Machine-learning estimates.

[ML-r²SCAN] tetragonal Sc2NiSi (scandium nickel silicide) (P4/mmm, No. 123): bulk modulus = 107 GPa
[ML-r²SCAN] amorphous Si0.47Hf0.23Ba0.17Al0.13OxNy (N/(N+O) = 0.46) (remark: a learned potential made the glass): static dielectric constant = 11.8
[ML-r²SCAN] tetragonal Fe4Pd5 intermetallic (I4/mmm, No. 139), (100) face: work function = 4.34 eV
[ML-r²SCAN] CsBaF3 (Pm), (11-1) surface: surface energy = 0.29 J/m²
[ML-r²SCAN+rVV10] amorphous Si52Ba27Pt21 oxynitride with 31% N (remark: a learned potential made the glass): Young's modulus = 72 GPa
[ML-r²SCAN+rVV10] amorphous Y2O3-Al2O3-HfO2 (33.3 mol% HfO2 and 25.8 mol% Al2O3, balance Y2O3) (remark: a learned potential made the glass): formation energy = -3.66 eV/atom
[ML-r²SCAN] tetragonal ordered Sn0.25Ge0.25Si0.5 (I-42d, No. 122), at T = 300 K: isotopically pure lattice thermal conductivity = 70 W/(m K)
[ML-r²SCAN] MgIn2O4 (Fd-3m), temperature: 300: mean lattice thermal conductivity with one isotope of each element at 300 K by the Boltzmann equation in r2SCAN = 24.3 W/(m K)